To the reader: each result here is what a machine-learned model estimates the named functional would give, not a calculation or measurement. Some random noise has been added.

For the nearest-neighbour configuration of an extra Ti atom between lattice sites and the Te-on-O substitution in Al2O3 (C2/m), the ML-predicted HSE06 neutral-pair binding energy is 0.08 eV.
The ML-predicted r2SCAN value of the interfacial segregation energy (energy at the preferred interface site, taking the semiconductor interior as zero) for the Cu_i defect at the interface that Si(001) forms with TiN (remark: an idealized interface) is -1.28 eV.
ML-predicted HSE06 puts the neutral binding energy (referenced to the two isolated neutral defects, positive if pairing is favoured) for the centre in Si2N2O resulting from the capture of a single Mn interstitial by a vacant N site at 4.7 eV.
System: an extra C atom between lattice sites at the interface of SiGe(001) with an overlayer of Cr3Si (A15) (remark: an idealized interface); functional: ML-predicted r2SCAN; dopant segregation energy (best interface site relative to the semiconductor interior, negative if the interface is preferred): -2.43 eV.
The ML-predicted r2SCAN data give the work of separation for Rh(001) bonded to baddeleyite-type HfO2(-111) with a sheet density of 1.4e15 C atoms per cm² in between (remark: not checked against measurements) as 0.1 J/m2.
For an overlayer of TiN(001) on Al-ended Ti2AlC(0001) (211 MAX structure) with 6.2 atoms/nm² of B at the buried interface (remark: not checked against measurements), we find the ML-predicted r2SCAN work of adhesion (energy per area to part the interface into relaxed surfaces, leaving the impurity where the energy is lower) to be about 1.1 J/m².
